Estimates, from a fitted model

# ML-estimated melting temperature T_m [K]; ML-estimated thermal conductivity [W/(m K)]
Ti4Mg2Ge2C3: 1956 19.1
Li-Cd compound LiCd2: 740 75
WHg3Cu2Cl4O6: 953 1.12
La2Br3N: 1315 1.36
PI3O: 429 0.80
Eu-Cd compound EuCd2 (P6/mmm, #191): 1027 18.6
tantalum silicide Ta3Si: 2625 12.5
Ho-V compound HoV2: 1502 8.7
Rb2TeF6: 793 0.81
Ta2GeO6 (Cc, #9): 1657 2.53
strontium aluminum nitride Sr3Al2N4: 1814 2.70
potassium lanthanum bromide K3LaBr6: 895 0.71
Mo3Pb3Sm2SeO14: 1309 1.12
Hf-Rh compound Hf3Rh8: 2240 42.3
palladium cadmium fluoride PdCd3F8: 1139 2.16
Ru2Gd2CaSeO11: 1538 1.95